Predictions of a model fitted to DFT for known or invented materials (not calculations)

We ran ML-r2SCAN+rVV10 on Nb(100)/Cu₂HgGeS₄(110) (remark: this method failed a lab check) and found that its work of separation W_sep is 3.60 J m⁻².
We ran ML-r2SCAN+rVV10 on Zr₂Rb₃I₇ (P1) and found that its ΔE_f is -1.35 eV atom⁻¹.
We ran ML-r2SCAN+U+rVV10 on the CuTiF₆(1-20) surface (P-1) and found that its valence band maximum below the vacuum level is 8.74 eV.
We ran ML-r2SCAN+rVV10 on AlZn₂LiS₄ (I-42m) and found that its mean κ_lat at 300 K with no phonon–isotope scattering (r2SCAN phonon BTE) is 16.1 W/(m·K).
We ran ML-r2SCAN on a neutral vacancy on the boron sublattice in B₃O (R-3c) (B-rich) and found that its formation energy E_f is 3.83 eV.
We ran ML-r2SCAN on the (001) surface of CsTaO3 (P4/mbm) and found that its valence band maximum below the vacuum level is 3.62 eV.
When Hf2Pt2InAs (I-42d) is calculated with ML-r2SCAN, the shear modulus of elasticity is 64 GPa.
We ran ML-r2SCAN+rVV10 on Y3BiO (Pm-3m) and found that its shear modulus of elasticity is 21.0 GPa.